All values below are estimates from a machine-learned model of what the named method would give, not calculations or measurements. Some random noise has been added.

The binding energy of the complex (positive = bound) for neutral defects for the Si-N pair (Si<sub>O</sub>–N<sub>i</sub>) in A-lanthanum oxide, according to ML-predicted HSE, is 4.17 eV.
In the case of V_O-Sn_Y in C-type Y2O3, the Eb (neutral pair from neutral constituents, isolated defects minus complex) from ML-predicted HSE is about 1.61 eV.
The ML-predicted HSE value of the E_bind (positive means attraction) for neutral defects for a Sb–C defect pair (Sb_Zn–C_O) in wurtzite ZnO is 4.02 eV.
Density functional theory with ML-predicted HSE puts the association energy (energy released on pairing, with all species neutral) for a single P atom replacing S and the Pd-on-W substitution on neighbouring sites in single-layer WS2 at 1.5 eV.
The ML-predicted HSE binding energy of the complex (energy cost of separating the pair) for neutral pair from neutral constituents for the vacancy-Mg pair (VO–MgY) in C-type Y₂O₃ is 4.7 eV.
The ML-predicted HSE value of the pair binding energy for neutral pair from neutral constituents (positive means attraction) for the complex formed by a Mn interstitial and a Zr interstitial in cubic diindium trioxide is -0.60 eV.
For the Na adatom in the first coordination shell of Ba at a site normally held by W in single-layer WSe2, the neutral-state binding energy at the ML-predicted HSE level of theory is about 1.88 eV.
For a system consisting of Mn replacing Zn paired with Sb replacing O in wurtzite zinc monoxide (P6₃mc), the ML-predicted HSE binding energy (positive if they attract) (between neutral defects) is 1.5 eV.
We consider Sb on O's site next to interstitial Ni in rutile GeO2 (P42/mnm), for which the ML-predicted HSE pairing energy (neutral pair from neutral constituents, energy released on pairing) is 1.9 eV.
Applied to an adsorbed Na atom as a nearest neighbour of the Br_S substitutional defect in single-layer WS2 (remark: all defects neutral), ML-predicted HSE gives the pair binding energy as 0.4 eV.
Note on an extra Sc atom on the monolayer next to Ga at a site normally held by Mo in single-layer MoS2: defect binding energy (pair and separate parts all uncharged, positive means bound) with ML-predicted HSE is 4.5 eV.
The ML-predicted HSE value of the pairing energy (isolated neutral defects minus neutral pair, positive if bound) for the nearest-neighbour configuration of Re on the Te sublattice and an extra Au atom on the monolayer in single-layer MoTe2 is 2.5 eV.
The binding energy (positive if they attract) (between neutral defects) obtained with ML-predicted HSE for the Pt–Cu complex (Pt_Ga–Cu_i) in wurtzite gallium nitride is 1.90 eV.
The short answer is that the ML-predicted HSE pair binding energy (neutral pair from neutral constituents, > 0 is attractive) for the complex formed by Fe at an interstitial site and Ti at an interstitial site (Fe_i–Ti_i) in rutile tin dioxide (P42/mnm) is -0.3 eV.
The ML-predicted HSE number for the binding energy of the complex (neutral defects, positive = bound) of Al on Sn's site next to interstitial Cl in rutile SnO2 (P42/mnm) is 1.8 eV.
Here the E$_b$ for neutral defects (positive if bound) for the Fe$_{\mathrm{i}}$–Pd$_{\mathrm{i}}$ center in rutile GeO$_2$ (P4$_2$/mnm) is given by ML-predicted HSE as about 0.88 eV.
The value we adopt for the ML-predicted HSE binding energy (positive if they attract) (between neutral defects) of the (Ni(In) + Co(i)) complex in indium phosphide is 1.3 eV.
